To the reader: each result here is what a machine-learned model estimates the named functional would give, not a calculation or measurement. Some random noise has been added.

For a system consisting of a vacancy with one B on neighbouring lattice sites in Si with one Co atom in an interstitial position attached, the ML-estimated HSE06 interstitial detachment energy (cost of moving the added interstitial far from the cluster, all species neutral) is 4.4 eV.
The short answer is that the ML-estimated HSE06 association energy for neutral pair from neutral constituents (positive means attraction) for the fluorine–niobium complex (F_Si–Nb_Si) in diamond cubic Si is 2.2 eV.
Evaluating the pairing energy for neutral pair from neutral constituents (> 0 is attractive) for a defect pair of Sc incorporated on the Si sublattice and the Au interstitial in zinc-blende Si<sub>0.5</sub>Ge<sub>0.5</sub> (ordered alloy structure) with ML-estimated HSE06 gives about 2.3 eV.
Within ML-estimated HSE06, the incremental interstitial binding energy for Ru at an interstitial site added to the B3V cluster in diamond cubic Si (remark: all defects neutral) comes to 3.8 eV.
In this work, the binding energy (isolated defects minus complex) for neutral pair from neutral constituents for Ni_Si-Co_i in silicon at the ML-estimated HSE06 level is about 1.8 eV.
The predicted pairing energy (positive means attraction) for neutral defects for La on Si's site next to Zr on Ge's site in zinc-blende SiGe (F-43m, an ordered alloy), using ML-estimated HSE06, is 2.7 eV.
Note on a substitutional Cr impurity next to a substitutional Br impurity in diamond-cubic germanium (Fd-3m, No. 227): association energy (isolated defects minus complex) for neutral pair from neutral constituents with ML-estimated HSE06 is 1.6 eV.
The table lists the ML-estimated HSE06 trapping energy (energy released when the neutral cluster binds one more neutral interstitial) for a monovacancy with two N substituted in its first shell in germanium after capturing the Cu_i defect as 3.33 eV.
Applied to the F_i defect bound to a complex of one vacancy and three Sn on adjoining lattice sites in Ge, ML-estimated HSE06 gives the interstitial detachment energy (cost of moving the added interstitial far from the cluster, all species neutral) as 1.76 eV.
[ML-estimated HSE06] The binding energy (positive if they attract) (between neutral defects) for a nearest-neighbor Co_Ge–B_Ge pair in α-germanium is 0.10 eV.
We consider a dopant-vacancy complex of composition GeAlV in diamond cubic Si (Fd-3m), for which the ML-estimated HSE06 cluster binding energy (isolated neutral vacancy and dopants minus the neutral cluster) is about 2.2 eV.
ML-estimated HSE06 trap binding energy (last interstitial only, all species neutral, positive if trapped) for the complex formed when the Cu interstitial joins a vacancy whose nearest neighbours include three Sb in diamond-cubic Ge: about 2.8 eV.
Entry for Mn on Ge's site next to interstitial W in zinc-blende SiGe (F-43m, an ordered alloy): ML-estimated HSE06 binding energy (positive if they attract) (between neutral defects) = about 2.4 eV.
The value we adopt for the ML-estimated HSE06 interstitial trapping energy (energy before capture minus energy after, neutral charge states throughout) of α-germanium containing an extra Nb atom between lattice sites attached to a vacancy whose nearest neighbours include three Mg is 2.8 eV.
For Zn on a lattice site complexed with Re on a lattice site in diamond-cubic Ge (Fd3̄m, cubic), we find the ML-estimated HSE06 binding energy E_b for neutral pair from neutral constituents (> 0 is attractive) to be about 0.2 eV.
Within the ML-estimated HSE06 approximation, the trap binding energy (last interstitial only, all species neutral, positive if trapped) for the S interstitial held at a monovacancy with three As substituted in its first shell in germanium (Ge) takes the value about 1.59 eV.
